Estimated by a model fitted to DFT

## monoclinic HfO2, Fe on Hf's site next to interstitial Cu
ML-predicted HSE06 results
remark: shallow levels aren't counted
ε(+3/+2) above the valence band maximum: 0.15 eV

## α-quartz SiO2, Si at an O site next to interstitial C
ML-predicted HSE06 results
remark: shallow levels aren't counted
+3/+2 charge-state transition energy above the VBM: 0.55 eV